C12H12O6Cr2 in I4/mmm | ML-DFT-r2SCAN | r2SCAN gap without the coupling: 3.12 eV
BaAl2Te2Se2 in Cccm, no. 66 | ML-DFT-r2SCAN | r2SCAN gap without the coupling: 2.70 eV
K2In2S7 in C2/c, no. 15 | ML-DFT-r2SCAN | r2SCAN gap without the coupling: 2.27 eV
Cs2TeCl4 in I4/mmm, no. 139 | ML-DFT-r2SCAN | r2SCAN gap without the coupling: 2.31 eV
Ca6Be2Ge2PdO14 in P2_1/c, no. 14 | ML-DFT-r2SCAN | r2SCAN gap without the coupling: 2.10 eV
Rb2CsInH6 in P-1, no. 2 | ML-DFT-r2SCAN | r2SCAN gap without the coupling: 3.01 eV
NaMgLaTe3 in P2_1/m, no. 11 | ML-DFT-r2SCAN | r2SCAN gap without the coupling: 1.61 eV
Ti2Sb2S7 in Imm2, no. 44 | ML-DFT-r2SCAN | r2SCAN gap without the coupling: 0.67 eV